# A fitted model's guesses

When Mg_Sc in scandium(III) oxide (Sc2O3) [Ia-3] is calculated with ML-PBE0 (remark: further charges may be stable), the acceptor ionization energy (0/-1) is 1.10 eV.
We ran ML-DD-RSH-CAM on C_P in CdSnSbP [Cc] (remark: further charges may be stable) and found that its acceptor ionization energy (0/-1) is 0.00 eV.
When Sn on Y's site in Li2YIO6 [R3] is calculated with ML-r2SCAN with HSE06 band edges (remark: further charges may be stable), the acceptor ionization energy (0/-1) is 3.44 eV.
We ran ML-r2SCAN with HSE06 band edges on Al on As's site in Ag3Sn2Si3As6 [I-43m] (remark: further charges may be stable) and found that its acceptor ionization energy (0/-1) is 0.06 eV.
We ran ML-r2SCAN with HSE06 band edges on Li_Zn in zinc orthotellurate (Zn3TeO6) [R-3] (remark: further charges may be stable) and found that its acceptor ionization energy (0/-1) is 0.89 eV.
When Mg_Y in BaY4Si5O17 [P21/m] is calculated with ML-r2SCAN with HSE06 band edges (remark: further charges may be stable), the acceptor ionization energy (0/-1) is 1.71 eV.
When N_O in ThO3 [Cmcm] is calculated with ML-HSE06 (remark: further charges may be stable), the acceptor ionization energy (0/-1) is 2.13 eV.
We ran ML-HSE06 on Li_Mg in MgY2SiN4 [I-42m] (remark: further charges may be stable) and found that its acceptor ionization energy (0/-1) is 0.42 eV.
When In_Sn in zinc metastannate (ZnSnO3) [R-3] is calculated with ML-HSE06 (remark: further charges may be stable), the acceptor ionization energy (0/-1) is 0.65 eV.
When Cr_Zn in ordered Cd0.5Zn0.5Te [R3m] is calculated with ML-HSE06 (remark: further charges may be stable), the acceptor ionization energy (0/-1) is 1.20 eV.
When Mn on Rh's site in YRhSe3 [C2/m] is calculated with ML-HSE06 (remark: further charges may be stable), the acceptor ionization energy (0/-1) is 0.33 eV.
We ran ML-HSE06 on Sn_Mg in K2MgSi [P-43m] (remark: further charges may be stable) and found that its acceptor ionization energy (0/-1) is 0.80 eV.